These calculated values have been blurred a little, so none is exact.

As for thortveitite-type In₂Si₂O₇(010) grown on hexagonal SrCuAs(0001), the ideal work of separation (W_sep) with approximate r2SCAN+rVV10 comes out at 2.4 J m-2.
With the approximate r²SCAN functional, the migration energy barrier Em parallel to the (0 0 1) plane for vacancy-assisted diffusion of substitutional tellurium on silicon sites in 4H-carborundum (-2 charge state) works out to about 4.3 eV.
Note on the hafnium–yttrium complex (Hf_Al–Y_Al) in corundum (aluminum(III) oxide): (+/0) thermodynamic transition level above the valence band edge with approximate HSE is about 6.41 eV.
Estimated ideal work of separation (W_sep) for Fd-3m Bi2Ru2O7(111) on Im-3m K(111) (approximate r2SCAN+rVV10): about 2.23 J m-2.
We consider the aluminum–germanium complex (Al_C–Ge_C) in cubic diamond (carbon), for which the approximate HSE pairing energy (energy cost of separating the pair) for (Al_C-Ge_C)⁰ formed from Al_C⁰ + Ge_C⁰ is about -0.57 eV.
Next is interstitial carbon (Cᵢ) diffusion in C54 titanium disilicide, where approximate r²SCAN puts the upper limit on E_mig for (0 1 0) in-plane diffusion at about 1.0 eV.
When a-Ti₀.₆₂(Si,Ge)0.38/Si₀.₅Ge₀.₅ contact sample no. 4 with S_Ge at film site no. 6 (7 Ti + 2 Si coordination) is treated with approximate HSE06 (VASP, unrelaxed, k points: 2), the ΔE_seg (bulk reference) is -2.6 eV.
For the migration barrier ΔEm in all three dimensions (upper limit) for vacancy-assisted diffusion of substitutional chromium on nickel sites in orthorhombic nickel monosilicide, the approximate r²SCAN value is 2.9 eV.
System: the carbon–vacancy complex (C_P–v_In) in indium monophosphide (InP) (remark: C_P–v_In can rearrange into a lower defect; v_In can rearrange into a lower defect); functional: approximate HSE; pairing energy (energy cost of separating the pair) for Fermi level at the conduction band minimum: -0.93 eV.
As for the carbon–calcium complex (C_O–Ca_Zr) in m-zirconium(IV) oxide, the lowest total energy found for defects 4.05 Å apart minus that of the nearest pair in the -4 charge state with approximate r²SCAN comes out at about -0.6 eV.
The entry for interstitial palladium (Pdᵢ) diffusion in rutile titanium(IV) oxide (+2 charge state) records the approximate r²SCAN migration barrier ΔEm in all three dimensions (upper limit) as 1.55 eV.
In this work, the (3+/-) thermodynamic transition level below the conduction band edge for C on O's site next to Nb on Zr's site in monoclinic ZrO2 (P21/c) at the approximate HSE level is 2.27 eV.
